Y3Cu4Ge4 [Immm]; ML-DFT (r2SCAN); formation enthalpy: -0.7 eV per atom
Sr3AlO5 [Pnma], (201) surface; ML-DFT (r2SCAN); surface energy σ: 0.8 J m-2
AuAl2 on α-Ga2O3(0001); ML-r²SCAN with HSE06 band edges (remark: this method failed a lab check); n-type Schottky barrier: 0.1 eV
glassy Al17.6Hf11.9Si8.8O49.3N12.3; ML-r²SCAN with HSE06's shift (remark: a learned potential made the glass; this method failed a lab check); predicted optical gap E_opt from Tauc extrapolation: 4.7 eV
AlSb0.625As0.375/Al0.25In0.75As, coherently strained to (001)-oriented InP; ML-HSE06 with spin–orbit coupling (remark: this method failed a lab check); conduction band step from AlAs0.375Sb0.625 to In0.75Al0.25As: -0.7 eV
amorphous Mo65Si31Pt4; ML-DFT (r2SCAN) (remark: a learned potential made the glass); mass density: 8.7 g/cm3
glassy In-Al-Sn-O (cation ratio In:Al:Sn = 71:17:12); ML-DFT (r2SCAN) (remark: a learned potential made the glass); total dielectric constant (electronic + ionic): 15
Mn3CrSe8 [C2, No. 5], pair of Cr_Se and Se_Cr antisite defects, charge: 0; ML-DFT (r2SCAN); defect formation energy E_form of a closely spaced antisite pair: 3.3 eV
CaBrI [R3m, No. 160]; ML-r²SCAN+rVV10; hole mass: 1.4 m_e
MoPt2Si3/CdTe(001); ML-DFT (r2SCAN); areal energy density of the interface: 0.9 J m-2
Ca2InBi3 [C2/c]; ML-r²SCAN+rVV10; predicted VBM–CBM gap: 0.0 eV
Ge0.21875Si0.78125/Ge0.0625Mo0.9375, coherently strained to (001)-oriented Si0.75Ge0.25; ML-HSE06 with spin–orbit coupling (remark: this method failed a lab check); conduction band step from Si0.78125Ge0.21875 to Mo0.9375Ge0.0625: 0.2 eV
Nb3Rh2Au [P4/mmm, No. 123]; ML-DFT (r2SCAN); predicted VBM–CBM gap: 0.0 eV
AgAs15O40 [C2, No. 5]; ML-DFT (r2SCAN); hole mass: 12 m_e
Pm-3m SrTiO3(100) on P-4m2 Si3Ge(110) [diamond structure (100)]; ML-r²SCAN+rVV10 with HSE06 band edges; valence band step from Si3Ge to SrTiO3: -2.8 eV
SrNi6As2 [P4/mmm, No. 123]; ML-DFT (r2SCAN); predicted VBM–CBM gap: 0.0 eV
Zn(SbF6)2 [P-1, No. 2]; ML-hybrid DFT (HSE06); clamped-ion dielectric permittivity ε(∞): 2.2
La4B2N5 [C2/m, No. 12]; ML-DFT (PBEsol); G: 76 GPa
Y3Si5 on BP(110); ML-DFT (r2SCAN); areal energy density of the interface: 0.8 J m-2
Hf2Ir5Sn [Pbam, No. 55]; ML-DFT (r2SCAN); ħω_p: 2.5 eV
Ca2BiF2 [I4/mmm]; ML-DFT (r2SCAN); ħω_p: 5.0 eV
a-SiO2/a-HfO2 (Gd oxide layer, 10.9×10¹⁴ cations cm⁻²); ML-DFT (r2SCAN) (remark: a learned potential made the glass; this method failed a lab check; the HfO2 is largely crystalline); Vt shift: -0.45 V
NiHf2Ru3 [P4/mmm, No. 123]; ML-DFT (r2SCAN); G: 98 GPa
La2GaSi3 [Imm2, No. 44]; ML-DFT (r2SCAN); G: 47 GPa